{"formula": "As4Nb5Pd4", "sg": "#87", "xc": "ML-DFT (PBEsol)", "ρ(300 K) [μΩ·cm]": 83}
{"formula": "Au3Ir6Ru4Y13Zn2", "sg": "#119", "xc": "ML-r2SCAN meta-GGA", "ρ(300 K) [μΩ·cm]": 27.6}